Be1 Cs1 K6 Mn3 Sb5 (P6$_{3}$/mmc) / ML-HSE / estimated electronic band gap 1.62 eV
Ce3ZrTi6Si2N16 (Cmcm) / ML-HSE06 with spin-orbit coupling / estimated electronic band gap 0.96 eV